Approximate values from a learned model for real and hypothetical materials:

Sr5Al5Co3Sn6 (space group C2221), (110) surface by ML-RPBE -> energy of hydrogen adsorption with the revised Perdew–Burke–Ernzerhof (RPBE) functional -0.51 eV
La3S4Sn4 (011) surface (space group Immm, no. 71) by ML-r2SCAN -> adsorption energy E_ads of N at the r2SCAN level 0.26 eV
SrZnVI7 (space group P21/c), (100) surface by an ML model of the study of adsorption in HSE06 (starting from r2SCAN+rVV10's structures) -> energy of adsorption of CO from the Heyd–Scuseria–Ernzerhof (HSE06) functional -0.13 eV
HfTa3Mo4 (110) surface (space group P4/mmm, no. 123) by ML-RPBE -> ΔE_CH3* (RPBE) 0.08 eV
Cu3Au4Se14 (01-18) surface (space group R-3m, no. 166) by an ML model of the study of adsorption in HSE06 (starting from r2SCAN's structures) -> energy of adsorption of HCOO from the Heyd–Scuseria–Ernzerhof (HSE06) functional -0.41 eV
Al8NiPd7Pt48 (010) surface (space group Cc, no. 9) by ML-RPBE -> energy of hydrogen adsorption with the revised Perdew–Burke–Ernzerhof (RPBE) functional -0.52 eV
YScNiRh (210) surface (space group F-43m, no. 216) by ML-r2SCAN -> adsorption energy E_ads of N at the r2SCAN level -1.72 eV
Co4Ni16OsPt19 (121) surface (space group I4, no. 79) by ML-RPBE -> energy of hydrogen adsorption with the revised Perdew–Burke–Ernzerhof (RPBE) functional -0.46 eV